Machine-learning estimates, not calculations

Compound & Theory & Remark & Result \\
\hline
tetragonal CuBSe$_{2}$ (110)/cubic LiBr (100) & surrogate r2SCAN+rVV10 & - & work of separation (WoS) 0.22 J/m^2 \\
Fm-3m HgF2(100) on P4/nmm SrHCl(001) & surrogate r2SCAN+rVV10 & - & work of separation (WoS) 1.11 J/m^2 \\
cubic ThN (111)/tetragonal Cs$_{2}$HgO$_{2}$ (110) & surrogate r2SCAN+rVV10 & this method failed a lab check: work of separation & work of separation (WoS) 3.18 J/m^2 \\
interface between CuPd (110) and baddeleyite-type HfO$_{2}$ (111) & surrogate r2SCAN+rVV10 & this method failed a lab check: a work of adhesion's change between two substrates & interfacial cleavage energy 1.21 J/m^2 \\
interface between Tl (0001) and Ta$_{2}$O$_{5}$ (111) & surrogate r2SCAN+rVV10 & this method failed a lab check: a work of adhesion's change between two substrates & interfacial cleavage energy 0.48 J/m^2 \\
orthorhombic Ca$_{3}$VN$_{3}$ (010)/rhombohedral ZnGeO$_{3}$ (0001) & surrogate r2SCAN+rVV10 & - & work of separation (WoS) 2.03 J/m^2 \\
orthorhombic HfSi (210)/rhombohedral MgTiO$_{3}$ (01$\bar{1}$2) & surrogate r2SCAN+rVV10 & this method failed a lab check: work of separation & work of separation (WoS) 1.81 J/m^2 \\
interface between TiN (001) and Al-ended Ta$_{2}$AlC (0001) & surrogate r2SCAN+rVV10 & this method has passed no lab check, and failed one on pairs that react & interfacial cleavage energy 1.6 J/m^2 \\
D8m V$_{5}$Si$_{3}$ (100)/cubic KBr (100) & surrogate r2SCAN+rVV10 & this method failed a lab check: work of separation & work of separation (WoS) 0.8 J/m^2 \\
cubic YH$_{2}$ (111)/AlB2-type YbSi$_{2}$ (10$\bar{1}$1) & surrogate r2SCAN+rVV10 & - & work of separation (WoS) 1.41 J/m^2 \\
P63/m Nb3Te4(10-10) on R-3m RbNdSe2(0001) & surrogate r2SCAN+rVV10 & this method failed a lab check: work of separation & work of separation (WoS) 0.34 J/m^2 \\
cubic Si (100)/cubic Cu$_{3}$NbSe$_{4}$ (100) & surrogate r2SCAN+rVV10 & - & work of separation (WoS) 0.8 J/m^2 \\